Estimates, from a fitted model

ML-estimated indentation hardness [gigapascals]
EuCd6, 1.53
ErGa2Se2, 2.37
Hf2O, 9.3
Bi6O, 0.56
ZrV1.84Ta0.16, 4.31
Ga0.9Ni0.1Co, 6.1
B3Ti2 (Cmcm), 29.9
Mn3.5Te1.5AuB2, 4.63
Nb3Mn4, 8.7
Ce2AgGe2, 3.87
BeSnAs2, 6.0
LiPd3, 1.65
DyCrB4, 24.8
HfNbTaRuZrC5, 18.7
Y3Sn3Zr7, 4.26
YN2, 11.7
Pt4.67Ni1.33, 1.68
NiNbTaTiZrC5, 17.9
Mo0.93Ru0.07, 3.62
As0.95Sb0.05, 1.75
Al0.008Ba0.0931Eu0.8379Mg2.061, 1.66
Re2B (P63/mmc), 16.8
BaAl6Ni2Te4S8, 2.73
GdAl1.4Si0.6, 4.81